ML estimates for possibly hypothetical materials (not calculations):

ML-r²SCAN+rVV10 gives a-As31Ge8Pb58Se3 (remark: a learned potential made the glass) a Young's modulus of 28.6 GPa.
ML-r²SCAN+rVV10 predicts that a-As50Si16Pb34 (remark: a learned potential made the glass) has a Young's modulus of 31.5 GPa.